{"compound": "In8Se3", "space_group": "R-3m, no. 166", "system": "neutral Se vacancy (V_Se), selenium-rich environment", "method": "ML-DFT (r2SCAN)", "E_f [eV]": 1.97}
{"compound": "C10H18BaN2O18", "space_group": "C2/m", "system": "temperature: 300", "method": "ML-DFT (r2SCAN)", "isotope-pure κph at room temperature, averaged over directions (BTE, r2SCAN) [W/m·K]": 1.27}
{"compound": "C-doped Pt at 600 K", "method": "ML-DFT (r2SCAN)", "Gibbs free energy of grain boundary segregation [eV]": -0.35}
{"compound": "YPd4Al8", "space_group": "I4/mmm, no. 139", "system": "(001) face", "method": "ML-DFT (r2SCAN)", "work function φ [eV]": 4.03}
{"compound": "GaP (100) covered by ScIn3", "method": "ML-DFT (r2SCAN)", "interfacial energy per unit area (γ_int) [J/m2]": 0.37}
{"compound": "C11H5F4NO", "space_group": "P-1, no. 2", "method": "ML-hybrid DFT (HSE06)", "ion-clamped dielectric constant": 2.84}
{"compound": "KV3Si2O11", "space_group": "P4/nbm", "method": "ML-r2SCAN+U", "CBM effective mass [m_0]": 19.2}
{"compound": "Y3Al3Cr2O12", "space_group": "Pnma", "method": "ML-r2SCAN+U and PBEsol+U", "ion-clamped dielectric constant": 4.31}
{"compound": "cubic CdS (100) on top of tetragonal PbClF (001), fit 2", "method": "ML-r2SCAN+rVV10 with HSE06 band edges", "valence band offset of CdS with respect to PbClF [eV]": 1.69}
{"compound": "CaAgIn3", "space_group": "P21/m, no. 11", "method": "ML-DFT (r2SCAN)", "Drude plasma frequency [eV]": 4.66}
{"compound": "SrTh2Se5", "space_group": "P21/c", "system": "(010) surface", "method": "ML-r2SCAN+rVV10", "E_vac − E_VBM [eV]": 5.49}
{"compound": "CsBaRhH6", "space_group": "F-43m, no. 216", "system": "(211) face, from the bulk band edges", "method": "ML-hybrid DFT (HSE06)", "E_vac − E_VBM [eV]": 5.48}